Calculated results with some random noise added

Calculations on migration of the tantalum interstitial in cubic Sc2O3 (Ia-3) (bixbyite, doubly positive, unpaired electrons: 3) with approximate HSE06 (remark: If the spin changes on the way, to 1 unpaired electrons, the barrier in r2SCAN could be as low as 2.02 eV; If the spin changes on the way, to 1 unpaired electrons, the barrier in HSE06 could be as low as 2.12 eV) yield a migration barrier (in all three dimensions) of 1.9 eV.
Calculations on Mg on In's site next to W on In's site in bixbyite In2O3 (Ia-3) with approximate HSE06 yield a binding energy (positive if they attract) (between neutral defects) of 3.69 eV.